Rough figures, taken from calculations and perturbed at random

With approximate HSE06, we obtain for the nearest-neighbour configuration of a single B atom replacing Si and one B atom in place of a host Ge atom in zinc-blende SiGe (space group F-43m) (an ordered alloy) (remark: B_Si(-1) can rearrange into a lower defect) a binding energy (Fermi level at the conduction band's bottom) of -0.87 eV.
Calculations on the Ti_Hf-V_Hf pair in o-HfO2 (space group Pca21) with approximate HSE06 (remark: Ti_Hf–v_Hf(-5) may not be converged; Ti_Hf–v_Hf(-6) may not be converged; Ti_Hf–v_Hf can rearrange into a lower defect) yield a E_C − ε(-5/-6) of 0.09 eV.
Calculations on the Sc_Al substitutional defect with one Ge atom in place of a host Al atom as its nearest neighbour in 2H-AlN with approximate HSE06 yield a binding energy (positive if they attract) (Fermi level at the valence band's top) of -0.3 eV.
Calculations on F at a N site next to Sn in place of one Ga atom in α-GaN with approximate HSE06 yield a ε(+3/+1) measured down from the conduction band edge of 2.11 eV.
Calculations on Br_i in charge state +1 in Si (diamond-cubic) with approximate r2SCAN (remark: The program warned of excitonic_instability at the lowest form or on the highest hop, so an electronic state may not be the lowest; At the highest saddle the closed shell isn't the lowest electronic state; If the spin changes on the way, to 2 unpaired electrons, the barrier in r2SCAN in the smaller cell could be as low as 1.60 eV) yield an activation energy for migration (in all three dimensions) of 2.26 eV.
With approximate r2SCAN, we obtain for interstitial N atoms in charge state +1 in BAs (zinc-blende) an energy barrier for diffusion (excluding formation) (in all three dimensions) of 1.53 eV.
Calculations on the La_Zr-Ti_Hf complex in HfZrO4 (space group Pc) (an ordered alloy) with approximate HSE06 yield a binding energy of the neutral pair of 0.99 eV.
With approximate HSE06, we obtain for a nearest-neighbor pair of Mg at a Ga site and Cd replacing a Ga atom in zinc-blende GaP a 0/-1 level relative to the VBM of 0.35 eV.
With approximate r2SCAN, we obtain for interstitial Zr [+2] in α-Al2O3 a migration enthalpy (along [0 0 1]) of 3.08 eV.
Calculations on S on O's site next to a vacancy of O in β-Ga2O3 with approximate HSE06 (remark: S_O–v_O(+6) may not be converged; the host may rearrange around S_O–v_O(+6); S_O(+4) may not be converged; the host may rearrange around S_O(+4)) yield a complex binding energy, S_O(+4) + v_O(+2) → S_O–v_O(+6) of -1.83 eV.
Calculations on F on O's site next to F on O's site in InGaZnO4 (space group P2/m) (an ordered alloy) with approximate HSE06 yield a pair binding energy at total charge +2 of -0.31 eV.
Calculations on interstitial H beside a Na atom occupying a Zn site in sphalerite (ZnS) with approximate HSE06 yield a neutral binding energy of 3.92 eV.